These calculated values have been blurred a little, so none is exact.

Note that the approximate hybrid DFT (HSE06) 3D migration barrier for interstitial sulfur (S$_{\mathrm{i}}$) diffusion in zinc blende aluminum arsenide (charge state 0) is 1.0 eV.
Entry for migration of the Sn$_{\mathrm{Si}}$–V$_{\mathrm{Si}}$ pair in 4H-silicon carbide (charge state -2, unpaired electrons: 2): approximate DFT (r2SCAN) migration energy barrier E$_m$ parallel to the (0 0 1) plane = about 2.6 eV.
The table lists the approximate DFT (r2SCAN) 3D migration barrier for As migration by the interstitial mechanism in Ge (Fd-3m, diamond-cubic, charge 0, unpaired electrons: 1) as about 0.13 eV.
Approximate hybrid DFT (HSE06) predicts the 3D migration barrier for interstitial fluorine (F$_{\mathrm{i}}$) diffusion in diamond-cubic silicon (charge state -1) to be about 0.83 eV.
System: migration of the Sr$_{\mathrm{Ti}}$–V$_{\mathrm{Ti}}$ pair in rutile titanium dioxide (charge state -6) (remark: The guest and the vacancy have formal charges of one sign, so they may repel, and be kept together only by the definition); functional: approximate hybrid DFT (HSE06); 3D migration barrier: 2.71 eV.
Density functional theory with approximate hybrid DFT (HSE06) puts the migration energy barrier E$_m$ parallel to the (0 0 1) plane for migration of the Mg$_{\mathrm{Al}}$–V$_{\mathrm{Al}}$ pair in corundum alumina (charge state -4) (remark: 1 of the search's elastic bands or relaxations gave no result, which could hide a lower path; The guest and the vacancy have formal charges of one sign, so they may repel, and be kept together only by the definition) at about 2.5 eV.
Note on migration of the W$_{\mathrm{Ti}}$–V$_{\mathrm{Ti}}$ pair in anatase titanium dioxide (charge state -2): migration energy (E$_m$) parallel to [1 0 0] with approximate hybrid DFT (HSE06) is 3.3 eV.
Next is Br migration by the interstitial mechanism in GaSb (F-43m, zinc-blende, charge +1) (remark: The final single points moved r2SCAN's barrier by -0.14 eV, so it depends on the k-points, or on which electronic state a run finds), where approximate hybrid DFT (HSE06) puts the 3D migration barrier at about 1.12 eV.
For the migration energy barrier E$_m$ parallel to the (0 0 1) plane for interstitial sulfur (S$_{\mathrm{i}}$) diffusion in 4H-silicon carbide (charge state 0), the approximate DFT (r2SCAN) value is 1.87 eV.
The migration energy barrier E$_m$ parallel to the (1 0 0) plane that approximate hybrid DFT (HSE06) assigns to interstitial helium (He$_{\mathrm{i}}$) diffusion in monoclinic hafnium oxide (charge state 0) is 1.5 eV.
The value we adopt for the approximate DFT (r2SCAN) 3D migration barrier of migration of the Co$_{\mathrm{Ir}}$–V$_{\mathrm{Ir}}$ pair in fcc iridium is about 1.7 eV.
The 3D migration barrier for migration of the Li$_{\mathrm{Ca}}$–V$_{\mathrm{Ca}}$ pair in fluorite-type calcium fluoride (charge state -3) (remark: The guest and the vacancy have formal charges of one sign, so they may repel, and be kept together only by the definition), according to approximate DFT (r2SCAN), is about 1.75 eV.
The short answer is that the approximate hybrid DFT (HSE06) 3D migration barrier for F migration by the interstitial mechanism in SiGe (F-43m, ordered zinc-blende, charge +1) (remark: At the lowest form or the saddle a carrier is only weakly bound, and spreads over much of the supercell) is about 1.47 eV.
